These calculated values have been blurred a little, so none is exact

formula & system & functional & remark & result \\
\hline
monoclinic zirconium oxide & La$_\text{Zr}$-Y$_\text{Zr}$ pair & approximate HSE & the host may rearrange around La_Zr–Y_Zr(+1); the host may rearrange around La_Zr(+1) & binding energy (positive if they attract) (La_Zr(+1) + Y_Zr(0) → La_Zr–Y_Zr(+1)) 0.38 eV \\
alpha-quartz silicon(IV) oxide & Ge$_\text{Si}$-O$_\text{i}$ pair & approximate HSE & - & binding energy (positive if they attract) (Ge_Si(0) + O_i(+1) + h⁺ → Ge_Si–O_i(+2)) 0.87 eV \\